| crystal | symmetry | system | method | remark | result |
|---|---|---|---|---|---|
| β-Ga₂O₃ (001)/Sc₃RuC₄ interface | - | - | ML-r²SCAN with HSE06 band edges | this method failed a lab check | n-type SBH -0.1 eV |
| Na (110)/TiO₂ (001) (brookite structure) interface | - | - | ML-r²SCAN+rVV10 | this method failed a lab check | work of separation (WoS) 1.2 J/m2 |
| Au1 Ir1 Sn4 | P4/mmm, tetragonal | - | ML-r2SCAN meta-GGA | - | shear modulus G 25 GPa |
| Cs1 F6 La1 Mn1 | P321, trigonal | - | ML-r²SCAN+U, with HSE06's ε∞ | - | static dielectric constant ε_0 10 |
| Si (100)/ZrC interface, with interfacial Ag | - | - | ML-r2SCAN meta-GGA | - | specific interfacial energy 1.1 J/m2 |
| Cr (110)/SiC (11−20) (4H structure) interface | - | - | ML-r²SCAN+rVV10 with HSE06 band edges | - | n-type SBH 1.3 eV |
| PbSc2O4 | Pnma | (001) surface | ML-r2SCAN meta-GGA | - | E_surf 0.8 J/m2 |
| Pt₃Sn (111)/SnO (001) (litharge type) interface | - | - | ML-r²SCAN+rVV10 with HSE06 band edges | - | n-type SBH -0.2 eV |
| Sc2SnO5 | Cmc21 | Sc and Sn on each other's sites, charge: 0 | ML-r2SCAN meta-GGA | - | antisite pair formation energy (nearby sites) 0.3 eV |
| body-centered cubic Mo | - | dilute S impurity | ML-r2SCAN meta-GGA | - | heat of solution with respect to the pure elemental solute 1.2 eV |
| C26H18N6O12 | P-1 | - | ML-r²SCAN+rVV10 | - | heat of formation -0.1 eV atom⁻¹ |
| As₆H₁₄C₉N₂O₂(010) surface | P2₁2₁2₁, orthorhombic | from the bulk band edges | ML-r²SCAN+rVV10 | - | ionization potential (IP) 5.3 eV |
| B2 Cl3 F1 Na2 O6 Sr4 | Pm, monoclinic | - | ML-r2SCAN meta-GGA | without LO-TO splitting | highest optical phonon frequency at Γ 1353 1/cm |
| Co4 La1 Th1 | F-43m, cubic | - | ML-DFT (PBEsol) | - | predicted band gap 0.0 eV |
| F-43m BeTe (110)/Fd-3m MgAl₂O₄ (100) heterojunction | - | - | ML-r²SCAN+rVV10 with HSE06 band edges | - | band offset VBM(film) − VBM(substrate) 4.3 eV |
| Pnma CaZrO₃ (010)/P-4m2 Ga₂AsP (100) [zincblende (110)] heterojunction | - | - | ML-r²SCAN+rVV10 with HSE06 band edges | - | band offset VBM(film) − VBM(substrate) -3.1 eV |
| Au-doped Cu at 900 K | - | - | ML-r2SCAN meta-GGA | - | GB segregation free energy -0.3 eV |
| non-crystalline C₄₉La₄₃H₈ (2.248 g/cm3) | - | - | ML-r2SCAN meta-GGA | a learned potential made the glass | low-frequency dielectric constant 18 |
| amorphous Hf64Y27Si9 oxide | - | - | ML-r²SCAN+rVV10 | a learned potential made the glass | per-atom formation energy -3.7 eV atom⁻¹ |
| Co3 Mn2 Sn1(10-12) surface | P-3m1, trigonal | - | ML-r2SCAN meta-GGA | - | E_surf 1.9 J/m2 |
| amorphous Sb52Ge12Se36 | - | - | ML-r2SCAN meta-GGA | a learned potential made the glass | low-frequency dielectric constant 33 |
| Ba1 K1 Ni1 O6 U1 | P4/nmm, tetragonal | - | ML-r2SCAN meta-GGA | - | K_0 117 GPa |
| Cu2 S2 Se2 Si1 Zn1 | C2, monoclinic | As-on-Se substitution | ML-DD-RSH-CAM | further charges may be stable | acceptor level (−/0) above E_v 1.2 eV |
| CoAl(110) on MoN(0001) (δ-MoN structure) | - | - | ML-r²SCAN+rVV10 | this method failed a lab check | work of separation (WoS) 3.4 J/m2 |
| KₓNa₁₋ₓNbO₃ (x = 0.5)/SrHfₓGe₁₋ₓO₃ (x = 0.5) heterostructure, (001) orientation, at the in-plane lattice constant of PrScO₃ | - | - | an ML model of a dielectric-dependent hybrid + spin-orbit coupling | this method failed a lab check | band offset CBM(second layer) − CBM(first layer) 3.4 eV |
| Rh2 Sn2 Zn1 | P4/mbm, tetragonal | - | ML-r2SCAN meta-GGA | - | ħω_p 4.1 eV |
| ZnGa2Te4 | I-4 | Mg on Ga's site | ML-r²SCAN+rVV10 with HSE06 band edges | further charges may be stable | acceptor level (−/0) above E_v 0.1 eV |
| Ag3 Cu1 Sr4(110) surface | Pmm2, orthorhombic | - | ML-r2SCAN meta-GGA | - | E_surf 0.6 J/m2 |
| Y4HfO5 | I4 | (130) surface | ML-r2SCAN meta-GGA | - | work function Φ 2.5 eV |
| Ac2Ni3 | Cmcm | (010) surface | ML-r2SCAN meta-GGA | - | r2SCAN-calculated chlorine adsorption energy ΔE_Cl -2.8 eV |
| Fe6 Ti7(0001) surface | R-3m, rhombohedral | - | ML-RPBE | - | ΔE_ads(CO) at the RPBE level -2.5 eV |
| Ni (100)/single-layer GeS contact | - | - | ML-r²SCAN+rVV10 with HSE06 band edges | this method failed a lab check | n-type SBH 0.9 eV |